Machine-learning estimates, not calculations

formula; space group; case; functional; result
monoclinic HfO2; -; boron replacing hafnium next to a vacant oxygen site; ML-estimated HSE06; E_bind (B_Hf′ + Va_O^{••} -> (B_Hf–Va_O)^{•}, isolated defects minus complex) 1.83 eV
rutile GeO2; P42/mnm; Mg on Ge's site next to Sb on Ge's site; ML-estimated HSE06; E_bind (Mg_Ge^{×} + Sb_Ge^{•} -> (Mg_Ge–Sb_Ge)^{•}, isolated defects minus complex) 0.3 eV
beta-Ga2O3; -; tin replacing gallium next to a native gallium interstitial; ML-predicted HSE06; E_bind (Sn_Ga^{•} + Ga_i^{•} + 2 e⁻ -> (Sn_Ga–Ga_i)^{×}, isolated defects minus complex) -0.23 eV
c-In2O3; -; nickel replacing indium next to tellurium replacing oxygen; surrogate HSE06; E_bind (neutral pair from neutral constituents, isolated defects minus complex) 1.44 eV